Values estimated by a neural network for materials that may not exist (not simulated directly):

ML-r2SCAN+rVV10 with HSE06 band edges run on cubic PbTe(100) grown on rhombohedral KNdTe2(10-14) (remark: 4f levels left out) finished: valence band offset (PbTe relative to KNdTe2) = 0.30 eV
ML-r²SCAN run on Ba4Pb2Zn4B14O31 (P1) finished: predicted bandgap energy = 4.23 eV
ML-HSE run on CsNaBeCl4 (P2_1/m, monoclinic) finished: predicted bandgap energy = 6.86 eV
ML-r²SCAN run on Mg3MnSe4 (Pmn2_1, orthorhombic) finished: formation energy from the elements = -1.34 eV atom⁻¹
ML-r2SCAN, from the Fermi surface run on Fe4Zn3 (I4/mmm, tetragonal) finished: directionally averaged Drude plasma energy = 5.92 eV
ML-r²SCAN run on CsAgAlF6 (Pnma, orthorhombic) finished: effective mass (holes) = 9.0 mₑ
ML-r²SCAN run on MgZn4S5 (P3m1, trigonal) finished: static dielectric constant ε0 = 7.9
ML-RPBE run on Sr8NiAg2(112) (C2/m, monoclinic) finished: oxygen adsorption energy calculated with the RPBE functional = -2.37 eV
ML-r²SCAN run on Mg21Ta3Al6B28 (Fm-3m), neutral B vacancy, B-rich finished: defect formation enthalpy ΔHf = 1.14 eV
ML-r2SCAN+rVV10 run on amorphous Sr51Hf49 oxide (remark: a learned potential made the glass) finished: mass density (ρ) = 6.69 g/cm^3
ML-HSE run on BaRuF5 (P2_1/c, monoclinic) finished: predicted bandgap energy = 2.68 eV
ML-r2SCAN+rVV10 run on Si19.2Bi12La8.8O40.8N19.2 glass (remark: a learned potential made the glass) finished: elastic modulus (E) = 81 GPa
ML-r²SCAN run on KAcN2H2 (R-3m, rhombohedral), at 300 K finished: monoisotopic lattice thermal conductivity = 3.4 W/m-K
ML-HSE run on Cs2AgAlF6 (Fm-3m) finished: predicted bandgap energy = 5.63 eV
ML-r²SCAN run on Cu host with P solute at T = 550 K finished: GB segregation free energy = -0.87 eV
ML-r²SCAN run on AgAu7In2Bi2 (C2/m, monoclinic) finished: shear modulus G = 17.1 GPa
ML-r²SCAN run on NiW2S4F2 (P-3m1), at 300 K finished: monoisotopic lattice thermal conductivity = 34 W/m-K
ML-r²SCAN run on SrPaB4C2(0001) (R-3m, rhombohedral) finished: surface energy σ = 1.12 J/m²
ML-r²SCAN run on tantalum-boron-hydrogen glass (28 at.% Ta, 56 at.% B and 16 at.% H, density 1.436 g/cm³) (remark: a learned potential made the glass) finished: low-frequency dielectric constant = 13.0
ML-r²SCAN run on Sn2Rh3Si5(101) (Ibam, orthorhombic) finished: surface energy σ = 1.01 J/m²
ML-r²SCAN run on Ce2Mn5B4 (C2/m, monoclinic) finished: shear modulus G = 83 GPa
ML-r²SCAN run on Mg2OsC2 (Pnma, orthorhombic) finished: formation energy from the elements = 0.09 eV atom⁻¹
ML-r²SCAN run on Te15SeO48 (R-3, rhombohedral) finished: shear modulus G = 107 GPa
an ML model of a learned potential run on germanium-arsenic-selenium glass (16 at.% Ge, 10 at.% As and 74 at.% Se) finished: mass density (ρ) = 4.01 g/cm^3